Properties predicted by machine learning for known or invented materials.

Task: estimate the ML-DFT-r2SCAN result for monoclinic intermetallic NiPt8Cu2 in C2/m, No. 12.
Answer: least unscreened plasma energy over polarisations 3.09 eV

Task: estimate the ML-DFT-r2SCAN result for trigonal intermetallic La2ZnPt3In2 in P3m1, No. 156.
Answer: least unscreened plasma energy over polarisations 3.26 eV

Task: estimate the ML-DFT-r2SCAN result for tetragonal intermetallic Mg3Fe2Y in P4/mmm, No. 123.
Answer: least unscreened plasma energy over polarisations 2.53 eV

Task: estimate the ML-DFT-r2SCAN result for orthorhombic intermetallic Pt9WAu17 in F222, No. 22.
Answer: least unscreened plasma energy over polarisations 3.80 eV